Surrogate-model predictions

Fm-3m Pd(111) on P213 PdGa(110)
functional: estimated r²SCAN+rVV10
ideal work of separation: 3.85 J m⁻²

film of palladium(100) on niobium gallium carbide (0001)
functional: estimated r²SCAN+rVV10
ideal work of separation: 5.64 J m⁻²

Ca(001) on HfO2(100) (polar orthorhombic hafnia structure)
functional: estimated r²SCAN+rVV10
remark: this method failed a lab check: a work of adhesion's change between two substrates
ideal work of separation: 1.53 J m⁻²

film of LaAsTe(101) on zinc gallate (100)
functional: estimated r²SCAN+rVV10
ideal work of separation: 1.34 J m⁻²

film of Ru2Si(010) on lithium niobite (0001)
functional: estimated r²SCAN+rVV10
remark: this method failed a lab check: work of separation
ideal work of separation: 1.04 J m⁻²

film of hexagonal carbon(0001) on RbNdSe2(10-11)
functional: estimated r²SCAN+rVV10
remark: this method failed a lab check: work of separation
ideal work of separation: 0.21 J m⁻²

I41/amd Mo2N(100) on P-62m SrAs(10-10)
functional: estimated r²SCAN+rVV10
remark: this method failed a lab check: work of separation
ideal work of separation: 2.14 J m⁻²

film of Sr4P2O(101) on aluminum nitride (11-20)
functional: estimated r²SCAN+rVV10
ideal work of separation: 1.61 J m⁻²

film of calcium orthovanadate (100) on lithium fluoride (100)
functional: estimated r²SCAN+rVV10
ideal work of separation: 0.54 J m⁻²

P-3m1 Ta2C(0001) on R-3m CuGaO2(01-12)
functional: estimated r²SCAN+rVV10
remark: this method failed a lab check: work of separation
ideal work of separation: 2.82 J m⁻²

film of Pt3Ge(112) on Ca3Ti2O7(100)
functional: estimated r²SCAN+rVV10
remark: this method failed a lab check: work of separation
ideal work of separation: 1.3 J m⁻²

film of vanadium(100) on LaZn(110)
functional: estimated r²SCAN+rVV10
ideal work of separation: 2.57 J m⁻²

I4/mcm Mo5Si3(110) on Imm2 Cu2SnTe3(010)
functional: estimated r²SCAN+rVV10
ideal work of separation: 2.21 J m⁻²

Pnma La2TiO5(100) on F-43m CdTe(110)
functional: estimated r²SCAN+rVV10
ideal work of separation: 0.61 J m⁻²

film of ThGe(100) on strontium fluoride (110)
functional: estimated r²SCAN+rVV10
remark: this method failed a lab check: work of separation
ideal work of separation: 0.66 J m⁻²

film of copper(111) on trichromium silicide (100)
functional: estimated r²SCAN+rVV10
ideal work of separation: 3.7 J m⁻²

film of iron palladium (101) on hexagonal gallium nitride (10-10)
functional: estimated r²SCAN+rVV10
remark: this method failed a lab check: work of separation
ideal work of separation: 2.18 J m⁻²

I4/mcm CuAl2(101) on Pm-3m SrTl(110)
functional: estimated r²SCAN+rVV10
ideal work of separation: 1.72 J m⁻²

film of MgAu(111) on titanium monoboride (101)
functional: estimated r²SCAN+rVV10
ideal work of separation: 3.23 J m⁻²

film of LaPb3(100) on scandium nitride (100)
functional: estimated r²SCAN+rVV10
remark: this method failed a lab check: work of separation
ideal work of separation: 0.92 J m⁻²

film of rhodium monotelluride (10-11) on scandium monoselenide (100)
functional: estimated r²SCAN+rVV10
ideal work of separation: 1.83 J m⁻²

film of Ti3Se4(10-10) on thulium oxysulfide (0001)
functional: estimated r²SCAN+rVV10
remark: this method failed a lab check: work of separation
ideal work of separation: 1.43 J m⁻²

film of yttrium tetraboride (100) on technetium(0001)
functional: estimated r²SCAN+rVV10
ideal work of separation: 3.13 J m⁻²

film of titanium disilicide (010) [Cmcm] on iron(110)
functional: estimated r²SCAN+rVV10
ideal work of separation: 4.55 J m⁻²

film of zinc orthostannate (010) [spinel (110)] on cuprous oxide (110)
functional: estimated r²SCAN+rVV10
ideal work of separation: 1.56 J m⁻²

film of boron phosphide (100) on silver indium oxide (01-12)
functional: estimated r²SCAN+rVV10
ideal work of separation: 2.01 J m⁻²

Fm-3m VH2(110) on P63mc BeO(11-20)
functional: estimated r²SCAN+rVV10
remark: this method failed a lab check: work of separation
ideal work of separation: 0.6 J m⁻²

P6/mmm ThNi2(0001) on Im-3m Nb(110)
functional: estimated r²SCAN+rVV10
ideal work of separation: 4.55 J m⁻²

film of strontium pyrotantalate (010) on AgLaOS(001)
functional: estimated r²SCAN+rVV10
ideal work of separation: 0.8 J m⁻²

film of Nb3Te(111) on NbIr(101)
functional: estimated r²SCAN+rVV10
ideal work of separation: 3.93 J m⁻²

film of Ti3Se4(10-10) on yttrium orthovanadate (100)
functional: estimated r²SCAN+rVV10
remark: this method failed a lab check: work of separation
ideal work of separation: 1.28 J m⁻²

film of hafnium oxide (010) [Pbca] on Ag2BaSnSe4(001)
functional: estimated r²SCAN+rVV10
ideal work of separation: 1.22 J m⁻²